Throughout this document, values are a machine-learned model's estimates of what the named functional would produce, not calculations or measurements. Some random noise has been added.

System: an interface holding 1.3e15 atoms/cm² of Al between Ca(111) and FeB-structured TiSi(210) (remark: not checked against measurements); functional: surrogate r2SCAN; relaxed work of separation (impurity left on the energetically preferred surface): 1.66 J/m².
Turning to Ru(0001) bonded to B-type pentoxide-structured Ta2O5(100) with F at a coverage of 0.38 ML in between (remark: this method failed a lab check: a work of adhesion's change between two substrates), the surrogate r2SCAN+rVV10 relaxed separation work (lower of the values for leaving the impurity on the film or on the substrate) amounts to 1.5 J/m².
Q: What is the surrogate r2SCAN+rVV10 relaxed work of adhesion for the Ag(111)/Zr-terminated orthorhombic perovskite-structured CaZrO3(010) interface with a sheet density of 3.1e14 C atoms per cm² (remark: this method failed a lab check: a work of adhesion's change between two substrates)? A: 1.3 J/m².
The predicted pairing energy (energy released on pairing) for neutral defects for Cl on F's site next to interstitial H in CaF2 (Fm-3m), using surrogate HSE06, is -0.05 eV.
The surrogate HSE06 value of the pairing energy (positive if bound) for neutral pair from neutral constituents for zirconium-site bismuth paired with an interstitial chromium atom in monoclinic ordered Hf₀.₅Zr₀.₅O₂ (Pc, monoclinic, an ordered alloy) is about 2.00 eV.
[surrogate HSE06] The sequential binding energy (energy with which the preformed neutral cluster holds one further neutral interstitial) for diamond cubic Si (Fd-3m) containing an extra N atom between lattice sites attached to the vacancy-dopant cluster NV is 4.35 eV.
Surrogate r2SCAN | Y5Si3 on Ge(001) with one Ag atom in an interstitial position at the interface (remark: an idealized interface) | energy of segregation (dopant at the optimal interface site minus dopant in the semiconductor) | -3.5 eV
Method: surrogate HSE06; property: binding energy (positive if bound) for neutral defects; structure: a complex of substitutional Bi and substitutional Mn in Si; value: 1.6 eV.
Using surrogate HSE06, we find that the stepwise interstitial binding energy for a dopant-vacancy complex of composition Ge3V in silicon (Si) after capturing an extra Ag atom between lattice sites (remark: all defects neutral) is 4.1 eV.
When a nearest-neighbor Sb_Se–Zn_W pair in 2H-tungsten(IV) selenide (P6₃/mmc, hexagonal) is treated with surrogate HSE06, the association energy (neutral defects, positive = bound) is about 0.68 eV.
According to surrogate HSE06, the vacancy-dopant cluster binding energy (amount by which the neutral cluster lies below all its isolated neutral parts) for a vacancy whose nearest neighbours include one As and one Ge in diamond cubic Si (Fd-3m) equals 2.1 eV.
Using surrogate HSE06, we find that the incremental binding energy (separate cluster and interstitial minus the combined complex, all neutral) for interstitial C added to a vacancy with one In on neighbouring lattice sites in diamond-cubic Ge (Fd-3m) is 4.2 eV.
Q: What is the surrogate HSE06 E_bind (neutral pair from neutral constituents, positive means attraction) for Ca on Ge's site next to Zn on Ge's site in diamond-cubic Ge (Fd-3m)? A: 1.31 eV.
Entry for the NiAl(110)/rhenium diboride-structured ReB2(10-10) interface after the addition of a sheet density of 6.9e14 F atoms per cm² (remark: not checked against measurements): surrogate r2SCAN interfacial work of separation = 0.9 J/m².
The entry for Ni(111) on rutile-structured IrO2(110) with 10.0 atoms/nm² of B between them (remark: this method has passed no lab check, and failed one on pairs that react) records the surrogate r2SCAN+rVV10 relaxed separation energy per unit area as 3.87 J/m².
In surrogate HSE06, the pair binding energy associated with Co on the W sublattice immediately neighbouring a single H adatom in WS2 monolayer (remark: all defects neutral) is about 2.3 eV.
